Estimated by a model fitted to DFT

CuZn (110) deposited on LaOBr (001) (matlockite structure) | ML-r2SCAN+rVV10 (remark: this method failed a lab check: a work of adhesion's change between two substrates) | work of separation W_sep 0.3 J/m²
trigonal ZrSe2 (0001)/trigonal CaI2 (0001) | ML-r2SCAN+rVV10 | work of separation W_sep 0.2 J/m²